Task: estimate the ML-r²SCAN result for Ba2PbF8 (Cm).
Answer: hole eff. mass 11.5 m_e

Task: estimate the ML-r2SCAN with HSE06's shift result for amorphous Ge40In31Mo29 oxide (remark: a learned potential made the glass; this method failed a lab check).
Answer: estimated Tauc-plot optical bandgap 3.93 eV

Task: estimate the ML-r2SCAN with HSE06's shift result for amorphous Sr$_{0.62}$Mg$_{0.24}$Zr$_{0.14}$O$_{1.14}$ (remark: a learned potential made the glass; this method failed a lab check).
Answer: estimated Tauc-plot optical bandgap 4.43 eV

Task: estimate the ML-r2SCAN+rVV10 result for the YAs(10-12) surface (P6$_{3}$/mmc, hexagonal).
Answer: electron work function 3.08 eV

Q: What does ML-r²SCAN give for amorphous Si$_{0.42}$H$_{0.25}$B$_{0.23}$O$_{0.1}$ (mass density 2.500 g cm⁻³) (remark: a learned potential made the glass)?
A: The static dielectric constant is 14.8.

Q: What does an ML model of a dielectric-dependent hybrid + spin-orbit coupling give for the Ba$_{0.5}$Sr$_{0.5}$TiO$_{3}$/PbHfO$_{3}$ heterojunction, strained to KTa$_{0.5}$Sb$_{0.5}$O$_{3}$ (001) (remark: this method failed a lab check)?
A: The conduction band offset (PbHfO$_{3}$ relative to Ba$_{0.5}$Sr$_{0.5}$TiO$_{3}$) is 0.32 eV.

Q: What does ML-HSE give for the C$_{7}$H$_{5}$NO$_{5}$Sr(001) surface (P-1, triclinic) (from the bulk band edges)?
A: The E$_{vac}$ − E$_{VBM}$ is 7.01 eV.

Q: What does ML-HSE give for Mn$_{2}$Sb$_{3}$O$_{6}$Cl (P2/c, monoclinic)?
A: The estimated bandgap energy is 3.22 eV.

Q: What does ML-HSE give for the ordered ZnTe$_{0.5}$Se$_{0.5}$(001) surface (I-42d, tetragonal) (from the bulk band edges)?
A: The E$_{vac}$ − E$_{VBM}$ is 5.62 eV.

Q: What does ML-G0W0 with spin-orbit coupling give for SnSBr$_{2}$ (C2, monoclinic)?
A: The estimated bandgap energy is 3.27 eV.

Q: What does ML-GW (G0W0 from r2SCAN) give for K$_{3}$TeCl (Pnma, orthorhombic)?
A: The estimated bandgap energy is 4.01 eV.

Q: What does ML-r2SCAN+U give for Sc$_{4}$U$_{3}$Mn$_{3}$O$_{23}$ (R3, rhombohedral)?
A: The modulus of elasticity in shear is 44.7 GPa.

Task: estimate the ML-r²SCAN result for SrCaTiBiO$_{4}$ (Pca2$_{1}$, orthorhombic).
Answer: bare plasma frequency ω$_{pl}$ 3.28 eV

Q: What does ML-r²SCAN give for a film of ErAu$_{2}$ on Ge (001)?
A: The interfacial energy is 0.60 J m⁻².

Q: What does ML-r2SCAN+rVV10 with HSE06 band edges give for a Bi-site vacancy in Bi$_{3}$SbS$_{6}$ (P2$_{1}$/m, monoclinic) (remark: further charges may be stable)?
A: The (0/−) defect level above the top of the valence band is 0.55 eV.

Q: What does ML-HSE06 + spin-orbit coupling give for the Ge/Hg$_{0.0625}$Mg$_{0.9375}$S$_{0.5625}$Se$_{0.4375}$ heterojunction, strained to Si$_{0.59375}$Ge$_{0.40625}$ (001) (remark: this method failed a lab check)?
A: The valence band offset (Ge relative to Hg$_{0.0625}$Mg$_{0.9375}$S$_{0.5625}$Se$_{0.4375}$) is 2.34 eV.

Task: estimate the ML-r²SCAN result for the (361) surface of Ba6Ni2O9 (Pmmm).
Answer: electron work function 2.96 eV

Q: What does ML-r2SCAN with HSE06 band edges give for a film of V on 4H-SiC (000-1) (remark: this method failed a lab check)?
A: The barrier height Φ$_{Bn}$ is 1.04 eV.

Q: What does ML-r2SCAN+rVV10 give for Sb and Te on each other's sites in SiSbTe3 (R-3) (charge: 0)?
A: The ΔE for site exchange of a nearby atom pair is 0.98 eV.

Q: What does ML-r²SCAN give for MnAl$_{7}$Ta$_{7}$WO$_{32}$ (Pm, monoclinic)?
A: The enthalpy of formation is -3.07 eV atom⁻¹.

Q: What does ML-r²SCAN give for HoCr$_{4}$Al$_{8}$ (I4/mmm, tetragonal)?
A: The enthalpy of formation is -0.30 eV atom⁻¹.

Q: What does ML-HSE06 with spin-orbit coupling give for BaZnBi$_{2}$ (C2/c, monoclinic)?
A: The estimated bandgap energy is 0.00 eV.

Task: estimate the ML-HSE result for a Se-site vacancy in KBa$_{4}$GeSe$_{4}$ (P-42m, tetragonal) (remark: further charges may be stable).
Answer: (0/−) defect level above the top of the valence band 1.43 eV

Q: What does ML-r2SCAN+rVV10 give for the PtTh$_{2}$(110) surface (I4/mcm, tetragonal)?
A: The electron work function is 3.12 eV.

Task: estimate the ML-r2SCAN+rVV10 result for amorphous Sn$_{0.39}$B$_{0.34}$Hf$_{0.16}$Si$_{0.11}$O$_{1.83}$ (remark: a learned potential made the glass).
Answer: volumetric mass density 5.27 g/cm^3

Q: What does ML-r2SCAN with HSE06 band edges give for TaPt3 on O-terminated diamond(110) (remark: this method failed a lab check)?
A: The barrier height Φ$_{Bn}$ is 3.45 eV.

Q: What does ML-HSE06 + spin-orbit coupling give for In0.1875Ga0.8125N/In0.1875Al0.8125N on Al0.1875Ga0.8125N(0001) (remark: this method failed a lab check)?
A: The valence band offset (In$_{0.1875}$Ga$_{0.8125}$N relative to In$_{0.1875}$Al$_{0.8125}$N) is 0.54 eV.

Task: estimate the ML-r2SCAN+rVV10 result for the C$_{5}$H$_{4}$O$_{2}$N$_{2}$(001) surface (P2$_{1}$/m, monoclinic).
Answer: E$_{vac}$ − E$_{VBM}$ 6.28 eV

Q: What does ML-r2SCAN+U give for the (100) surface of Y2O3 (C2/m)?
A: The E$_{vac}$ − E$_{VBM}$ is 5.94 eV.

Task: estimate the ML-r²SCAN result for amorphous Si$_{0.56}$Ta$_{0.33}$Sc$_{0.11}$O$_{2.11}$ (remark: a learned potential made the glass).
Answer: estimated gap with tail states 3.97 eV

Q: What does ML-r²SCAN give for SiGeH9C5O5 (I41/amd)?
A: The enthalpy of formation is -0.77 eV atom⁻¹.

Task: estimate the ML-r2SCAN with hybrid band edges result for amorphous P0.8Bi0.2O2.3 on 4H-SiC (remark: a learned potential made the glass; this method failed a lab check).
Answer: conduction band offset (P$_{0.8}$Bi$_{0.2}$O$_{2.3}$ relative to 4H-SiC) 3.38 eV